* Cu₂As contact to Si(110): ML-r²SCAN interface energy 0.47 J/m²
* LaGa2 on InGaP2(110): ML-r²SCAN interface energy 0.15 J/m²
* TaNi2 on CdSe(10-10): ML-r²SCAN interface energy 1.05 J/m²
* Zr₆FeAl₂ contact to Si(001), with B segregated at the interface: ML-r²SCAN interface energy -0.21 J/m²
* NiSb contact to AlAs(001): ML-r²SCAN interface energy 1.02 J/m²
* ZrSi2 on GaP(001): ML-r²SCAN interface energy 0.14 J/m²
* Ru contact to AlAs(110): ML-r²SCAN interface energy 1.39 J/m²
* PtGe₂ contact to GaN(0001̄): ML-r²SCAN interface energy 1.42 J/m²